crystal, symmetry, method, result
orthorhombic HfPd₄Pt₃, Immm, ML-r2SCAN, free-carrier plasma frequency 4.06 eV
monoclinic Ti₆V₂RhSe₆, P2₁/m, ML-r2SCAN, free-carrier plasma frequency 1.37 eV
CaNiRu, Imma, ML-r2SCAN, free-carrier plasma frequency 4.32 eV
Ba2Pd2Ag15, R-3m, ML-r2SCAN, Drude plasma frequency calculated with r2SCAN 4.50 eV
tetragonal Ba₃Au, P4/mmm, ML-r2SCAN, free-carrier plasma frequency 2.77 eV
Ti2Sb, Pnma, ML-r2SCAN, free-carrier plasma frequency 2.08 eV
tetragonal SrFe₃Co₃As₂Rh₃, P4/mmm, ML-r2SCAN, free-carrier plasma frequency 3.29 eV
trigonal Ti₃MoGa₄, P3m1, ML-r2SCAN, free-carrier plasma frequency 2.50 eV
orthorhombic CuAl₆, Cmcm, ML-r2SCAN, free-carrier plasma frequency 7.69 eV
Ce4Al5Ga15CoIr3, P-1, ML-r2SCAN, free-carrier plasma frequency 2.11 eV
tetragonal CaPt₂Zn₉, I4₁/amd, ML-r2SCAN, free-carrier plasma frequency 3.82 eV
rhombohedral BaSr₂Li₂Sn₂, R-3m, ML-r2SCAN, free-carrier plasma frequency 0.62 eV
hexagonal Nb₃N₂, P6₃/mmc, "ML-r²SCAN, from the Fermi surface", mean plasma frequency 3.84 eV
orthorhombic NaZnSi₄Pd₁₀, Immm, ML-r2SCAN, free-carrier plasma frequency 3.74 eV
Te3Ag2Zn3, P-62m, ML-r2SCAN, free-carrier plasma frequency 1.50 eV
Sc4ZrRh, C2/m, ML-r2SCAN, free-carrier plasma frequency 2.65 eV
Ag6PdSn, P-6m2, ML-r2SCAN, free-carrier plasma frequency 5.91 eV
orthorhombic ZrLa₂, Cmcm, ML-r2SCAN, free-carrier plasma frequency 3.36 eV
Sr6AgSn, I4/mmm, ML-r2SCAN, free-carrier plasma frequency 2.36 eV
tetragonal RaMo₇O₉, P4/mmm, "an ML model of the bands' velocities (r²SCAN, with PBEsol's spin-orbit correction)", Drude plasma frequency calculated with r2SCAN 2.53 eV
tetragonal ZrPd₄Zn₂In, P4/mmm, ML-r2SCAN, free-carrier plasma frequency 5.12 eV
orthorhombic Ba₅Pd₄S, Immm, ML-r2SCAN, free-carrier plasma frequency 1.45 eV
LaNi2Al4, Pnma, ML-r2SCAN, free-carrier plasma frequency 3.45 eV
orthorhombic TiCuSi, Pca2₁, ML-r2SCAN, free-carrier plasma frequency 2.47 eV